Neural-network predictions for real and hypothetical materials

Q: What does ML-r²SCAN give for tetragonal ErPaO4 (I41/amd)?
A: The static dielectric constant is 24.0.

Q: What does ML-r2SCAN+U and HSE06 give for tetragonal RaCr2O4 (I41/amd)?
A: The static dielectric constant is 11.9.

Task: estimate the ML-r2SCAN and r2SCAN+rVV10 result for monoclinic Mg2SrCaSe4 (P2/m).
Answer: static dielectric constant 14.8

Q: What does ML-r2SCAN and r2SCAN+rVV10 give for hexagonal InScS3 (P63/mcm)?
A: The static dielectric constant is 17.5.

Q: What does ML-r²SCAN give for tetragonal LiBaZr2F11 (I4/m)?
A: The static dielectric constant is 10.3.

Q: What does ML-r²SCAN give for Zn2HfO4 (C2/m)?
A: The static dielectric constant is 15.5.

Task: estimate the ML-r2SCAN+rVV10 result for orthorhombic Cs2ZnO2 (Cmc21).
Answer: static dielectric constant 10.1

Q: What does ML-r2SCAN+U and HSE06 give for triclinic BaV2(Ta2O7)2 (P-1)?
A: The static dielectric constant is 20.5.

Q: What does ML-r2SCANh give for orthorhombic RbTaV2O8 (Pnma)?
A: The static dielectric constant is 13.3.

Task: estimate the ML-r²SCAN result for cubic CaMgCoH4 (P213).
Answer: static dielectric constant 17.3

Task: estimate the ML-r²SCAN result for tetragonal HfZrGe2O8 (I-4m2).
Answer: static dielectric constant 13.5

Task: estimate the ML-r2SCAN and HSE06 result for triclinic Na2BeIn2SiS7 (P-1).
Answer: static dielectric constant 10.1

Q: What does ML-r2SCAN+U and HSE06 give for monoclinic MgMo2O7 (P2/c)?
A: The static dielectric constant is 7.3.

Q: What does ML-r2SCAN and r2SCAN+rVV10 give for SrMg2Bi2 (P-3m1)?
A: The static dielectric constant is 15.6.

Task: estimate the ML-r²SCAN result for monoclinic Cs2CdZn2O4 (C2/m).
Answer: static dielectric constant 11.8

Task: estimate the ML-r2SCAN and HSE06 result for orthorhombic CaMn2PN (Cmcm).
Answer: static dielectric constant 18.6